Estimates for ideal, clean interfaces

Q: What does ML-r²SCAN+rVV10 give for Mo(110) on a SnO(001) (litharge type) substrate (remark: this method failed a lab check: a work of adhesion's change between two substrates)?
A: The separation work is 1.73 J/m².

Q: What does ML-r²SCAN+rVV10 give for a Zr(10-11) (P63/mmc)/AuI(001) (P42/ncm) stack (remark: this method failed a lab check: work of separation)?
A: The ideal work of separation (W_sep) is 1.84 J/m².

Task: estimate the ML-r²SCAN+rVV10 result for Ga(010) on a LiCl(110) (rock salt type) substrate (remark: this method failed a lab check: a work of adhesion's change between two substrates).
Answer: separation work 0.29 J/m²

Q: What does ML-r²SCAN+rVV10 give for C2/m Sc2Si2O7(110) on P4/mbm RbAlF4(100)?
A: The ideal work of separation (W_sep) is 0.84 J/m².